{"formula": "BiGeTeSeI", "sg": "R3m", "xc": "ML-HSE06", "electronic permittivity": 13.9}
{"formula": "KTlSnO3", "sg": "Cmcm", "xc": "ML-r2SCAN", "electronic permittivity by r2SCAN": 4.11}